Estimates from a network trained on simulations for materials that may not exist.

compound	method	remark	electron barrier [eV]
BiOCl(001) covered by MoP$_2$(111)	ML-r²SCAN+rVV10 with HSE06 band edges	this method failed a lab check	-0.1